| compound | space group | theory | C_abs/V of a small sphere in water (700–1350 nm) [μm²/μm³] |
|---|---|---|---|
| ScZr2Pt | Immm | ML-r2SCAN | 4.39 |
| TmCuSn | Pnma | ML-r2SCAN | 5.21 |
| Ba4Ag5Co2 | P2/m | ML-r2SCAN | 6.96 |
| NaPd3Hg5 | P6/mmm | ML-r2SCAN | 5.63 |
| Hf6MnSi2 | P-62m | ML-r2SCAN | 4.75 |
| Ca3Zr3VN8 | R-3m | ML-r2SCAN | 5.09 |
| Ca2Sc4Nb3O2 | P1 | ML-r2SCAN | 5.83 |
| Ba4CaLa3Ga16 | P-3m1 | ML-r2SCAN | 4.73 |
| YMg14Cu | Amm2 | ML-r2SCAN | 1.85 |
| Sr3Zn3K | P63/m | ML-r2SCAN | 6.53 |
| Zr3Ir2AgIn3 | P-62m | ML-r2SCAN | 3.39 |
| Co3Ru | Pm-3n | ML-r2SCAN | 3.45 |
| Zn3Ni | P63/mmc | ML-r2SCAN | 4.81 |
| CaAg4ZnSb2 | R-3m | ML-r2SCAN | 3.57 |
| LaY2BeCo3S8 | P4/mmm | ML-r2SCAN | 6.79 |
| BaGa4Ge3 | P4/mmm | ML-r2SCAN | 3.38 |
| Ti3P2Al3 | Pmmm | ML-r2SCAN | 5.29 |
| Y2GaAs | Cmcm | ML-r2SCAN+rVV10 | 6.34 |
| SrIn2Cu5Ag5 | Cmmm | ML-r2SCAN | 2.39 |
| Mg23AgMo3 | P-3m1 | ML-r2SCAN | 3.48 |
| Sr2MgCu2 | P4/mbm | ML-r2SCAN | 5.23 |
| CaZr2Ga9 | P4/mmm | ML-r2SCAN | 4.12 |
| Mg4Pd5Cu | P4/mmm | ML-r2SCAN | 4.61 |
| Ni9Te2S4 | P321 | ML-r2SCAN | 5.34 |